Predictions of a model fitted to DFT for materials that may not exist (not calculations).

1. crystalline Mn₃NbN₄/Al₂O₃, with 4.5 interfacial O atoms per nm²: ML-r²SCAN (remark: a learned potential made the glass) rigid work of separation 2.97 J m-2
2. TiCu4Si2Bi3P (space group I4/mmm): ML-r2SCAN+rVV10 estimated bandgap energy 0.00 eV
3. ZnTiN₂(1 1 0) slab (space group No. 33): ML-r2SCAN+rVV10 IP 4.76 eV
4. a-SiAsSe (atomic ratio Si:As:Se = 34:30:36): ML-r2SCAN+rVV10 (remark: a learned potential made the glass) elastic modulus 26.2 GPa
5. P63/mmc Mg(0001) on I4/mmm Ca4P2O(001): ML-r2SCAN+rVV10 (remark: this method failed a lab check) work per unit area to separate the interface into two free surfaces 0.68 J m-2
6. La₃In₅O₁₂(1 1 0) slab (space group No. 230): ML-r²SCAN IP 5.39 eV
7. Pt₅Ga₃ on an AlGaN₂(101̄0) substrate: ML-r2SCAN with HSE06 band edges (remark: this method failed a lab check) Schottky barrier to the conduction band 1.99 eV
8. TiSnSi (space group P4/nmm), (001) surface: ML-r²SCAN E_ads(H) from r2SCAN 0.04 eV
9. NaLiBeF4 (space group Pnma): ML-r²SCAN mh 9.9 m_0
10. a-SiSbTeSe (atomic ratio Si:Sb:Te:Se = 17:2:47:34): an ML model of a learned potential specific mass 4.45 g/cc
11. Ac₂Al₆Cu₃O₁₆(1 1 1) slab (space group No. 13): ML-r²SCAN IP 5.48 eV
12. junction between GaSb and In₀.₆₈₇₅Al₀.₃₁₂₅As₀.₇₅P₀.₂₅, (110) orientation, at the in-plane lattice constant of GaSb: ML-HSE06+SOC (remark: this method failed a lab check) VBO (GaSb relative to In₀.₆₈₇₅Al₀.₃₁₂₅As₀.₇₅P₀.₂₅) 0.72 eV